Properties predicted by machine learning for possibly hypothetical materials (not calculations)

When a vanadium dopant on an Y site in BaY2Si2O7F2 (P-1, No. 2) is calculated with ML-DD-RSH-CAM (remark: further charges may be stable), the (0/-) charge transition level above the VBM is 4.9 eV.